Surrogate-model predictions

crystal  theory  work of separation per unit area [J m-2]
R-3m KPrO2(10-14) on P-4m2 CdZnTe2(100) [zincblende (110)]  ML-estimated r2SCAN+rVV10  0.5
trigonal Ti3O(0001) grown on hexagonal Pt2B(10-10)  ML-estimated r2SCAN+rVV10  5.6
monoclinic tantalum diantimonide (10-1) grown on delafossite PtCoO2(0001)  ML-estimated r2SCAN+rVV10  3.5
ζ-Fe2N-type divanadium carbide (110) grown on tetragonal tantalum phosphide (103)  ML-estimated r2SCAN+rVV10  4.1